These calculated values have been blurred a little, so none is exact

monoclinic alumina (C2/m, monoclinic), oxygen-vacancy-assisted migration of oxygen-site chlorine, θ-phase, triply positive | approximate HSE06 hybrid DFT | migration barrier height along [0 1 0]: 3.16 eV
monoclinic hafnium oxide, hafnium-site barium next to the lithium interstitial | approximate HSE06 hybrid DFT (remark: at or just beyond a band edge in HSE06) | (-3/-1) transition level above the valence band: 5.64 eV
monoclinic ordered Hf0.5Zr0.5O2 (Pc, monoclinic), hafnium-site aluminum next to hafnium-site silicon, ordered alloy phase | approximate HSE06 hybrid DFT (remark: the host may rearrange around Al_Hf–Si_Hf(+1); the host may rearrange around Al_Hf–Si_Hf(+2)) | (+1/+2) double donor level above the valence band: 0.67 eV
cubic gallium arsenide (F-43m, cubic), fluorine interstitial migration, zinc-blende, singly negative | approximate r2SCAN meta-GGA | 3D migration energy barrier Em: 1.27 eV
germanium-I, carbon–vacancy pair | approximate HSE06 hybrid DFT | complex binding energy for Fermi level in the middle of the gap (positive if bound): 0.27 eV
MgO (Fm-3m), Na on Mg's site next to Ti on Mg's site | approximate HSE06 hybrid DFT | (-1/0) acceptor level above the valence band: 5.5 eV
cubic yttrium oxide (Ia-3, cubic), oxygen-site fluorine next to yttrium-site hafnium | approximate HSE06 hybrid DFT | complex binding energy for Fermi level in the middle of the gap (positive if bound): -0.29 eV
sinoite (disilicon dinitride oxide), nitrogen–silicon divacancy | approximate HSE06 hybrid DFT (remark: v_N–v_Si can rearrange into a lower defect; v_N(0) can rearrange into a lower defect; v_N can rearrange into a lower defect; v_Si can rearrange into a lower defect) | complex binding energy for neutral pair from neutral constituents (positive if bound): 4.7 eV
low quartz (silica), oxygen-site carbon next to silicon-site zirconium | approximate HSE06 hybrid DFT (remark: C_O–Zr_Si(-1) has rearranged away from the named sites) | complex binding energy for C_O[-1] + Zr_Si[0] -> (C_O–Zr_Si)[-1] (positive if bound): 0.55 eV
hexagonal boron nitride (P6_3/mmc, hexagonal), chromium interstitial migration, hexagonal, net charge 0 | approximate r2SCAN meta-GGA (remark: At the highest saddle the closed shell isn't the lowest electronic state; If the spin changes on the way, to 4 unpaired electrons, the barrier in r2SCAN could be as low as 0.35 eV; If the spin changes on the way, to 4 unpaired electrons, the barrier in HSE06 could be as low as 0.19 eV; If the spin changes on the way, to 2 unpaired electrons, the barrier in r2SCAN in the smaller cell could be as low as 1.31 eV) | ΔEm for migration in the (0 0 1) plane: 1.94 eV
tetragonal rutile tin dioxide, tin-site tantalum next to a vacant oxygen site | approximate HSE06 hybrid DFT | complex binding energy for Fermi level at the valence band maximum (positive if bound): -0.74 eV
cubic indium oxide, indium-site molybdenum next to indium-site tin | approximate HSE06 hybrid DFT | complex binding energy for Mo_In[+2] + Sn_In[+1] -> (Mo_In–Sn_In)[+3] (positive if bound): -0.73 eV
hexagonal lanthanum oxide (P-3m1, trigonal), lanthanum-site strontium next to a vacant lanthanum site | approximate HSE06 hybrid DFT (remark: the host may rearrange around Sr_La–v_La(0); the host may rearrange around v_La(0)) | complex binding energy for Sr_La[0] + Va_La[0] -> (Sr_La–Va_La)[0] (positive if bound): 1.75 eV
cubic cadmium telluride (F-43m, cubic), chlorine interstitial migration, zinc-blende, singly positive | approximate r2SCAN meta-GGA | 3D migration energy barrier Em: 0.41 eV
zircon-type hafnium silicate, silicon-site boron next to a vacant oxygen site | approximate HSE06 hybrid DFT | (0/+1) donor level above the valence band: 4.49 eV
cubic calcium fluoride (Fm-3m, cubic), indium interstitial migration, fluorite-type, singly positive | approximate r2SCAN meta-GGA (remark: r2SCAN's barrier changed by -0.34 eV from the smaller supercell to the larger, so it may not be converged in the cell's size) | 3D migration energy barrier Em: 1.31 eV
wurtzite aluminum nitride, aluminum-site yttrium next to the nitrogen self-interstitial | approximate HSE06 hybrid DFT | (-3/-1) transition level above the valence band: 4.44 eV
cubic indium phosphide (F-43m, cubic), nitrogen interstitial migration, zinc-blende, singly positive, unpaired electrons: 2 | approximate r2SCAN meta-GGA (remark: If the spin changes on the way, to 0 unpaired electrons, the barrier in r2SCAN could be as low as 1.08 eV; If the spin changes on the way, to 0 unpaired electrons, the barrier in HSE06 could be as low as 1.18 eV) | 3D migration energy barrier Em: 1.76 eV
β-gallium oxide, gallium-site hafnium next to gallium-site magnesium | approximate HSE06 hybrid DFT | (0/+1) donor level above the valence band: 0.05 eV
SiC (F-43m), K migration by the interstitial mechanism, 3C, charge +1, unpaired electrons: 2 | approximate HSE06 hybrid DFT (remark: If the spin changes on the way, to 0 unpaired electrons, the barrier in r2SCAN could be as low as 1.42 eV; If the spin changes on the way, to 0 unpaired electrons, the barrier in HSE06 could be as low as 1.24 eV) | 3D migration energy barrier Em: 1.91 eV
tetragonal SrTiO3 (I4/mcm), Na on Sr's site next to a vacancy of Sr | approximate HSE06 hybrid DFT (remark: sensitive to the host's soft mode; the perfect host can distort, which the reference lacks) | complex binding energy for Na_Sr[-1] + Va_Sr[-2] -> (Na_Sr–Va_Sr)[-3] (positive if bound): -0.13 eV
m-zirconia, zirconium-site gallium next to a vacant oxygen site | approximate HSE06 hybrid DFT | complex binding energy for Ga_Zr[-1] + Va_O[0] -> (Ga_Zr–Va_O)[-1] (positive if bound): 1.28 eV
C (Fd-3m), Be on C's site next to Sn on C's site | approximate HSE06 hybrid DFT | (-2/-1) double acceptor level above the valence band: 5.13 eV
diamond cubic Si (Fd-3m), S on Si's site next to interstitial Ni | approximate HSE06 hybrid DFT (remark: S_Si–Ni_i(-1) has rearranged away from the named sites) | complex binding energy for S_Si[0] + Ni_i[0] + e⁻ -> (S_Si–Ni_i)[-1] (positive if bound): 0.93 eV
wurtzite beryllium oxide (P6_3mc, hexagonal), beryllium-site lithium next to beryllium-site lithium | approximate HSE06 hybrid DFT | (-1/0) acceptor level above the valence band: 0.91 eV
anatase (titanium dioxide), vacant titanium site next to the hydrogen interstitial | approximate HSE06 hybrid DFT (remark: the host may rearrange around v_Ti–H_i(+1)) | (-3/+1) transition level above the valence band: 1.41 eV
cubic Sc2O3 (Ia-3), Si on Sc's site next to interstitial H | approximate HSE06 hybrid DFT | complex binding energy for neutral pair from neutral constituents (positive if bound): 3.38 eV
hexagonal gallium nitride (P6_3mc, hexagonal), titanium interstitial migration, wurtzite, doubly positive, unpaired electrons: 2 | approximate r2SCAN meta-GGA (remark: If the spin changes on the way, to 0 unpaired electrons, the barrier in r2SCAN could be as low as 1.26 eV; If the spin changes on the way, to 0 unpaired electrons, the barrier in HSE06 could be as low as 1.52 eV) | ΔEm for migration in the (0 0 1) plane: 2.21 eV
monoclinic IGZO (P2/m, monoclinic), sodium interstitial migration, ordered crystalline, singly positive | approximate r2SCAN meta-GGA | migration barrier height along [0 1 0]: 1.05 eV
2H-tungsten diselenide (P6_3/mmc, hexagonal), selenium-site chlorine next to tungsten-site rhenium | approximate HSE06 hybrid DFT (remark: at or just beyond a band edge in HSE06) | (-1/0) acceptor level below the conduction band: -0.16 eV